Machine-learning estimates, not calculations

surrogate r2SCAN+rVV10 predicts that Cr5B3(001) on an YAg(100) substrate has a work of separation (WoS) of 3.59 J/m2.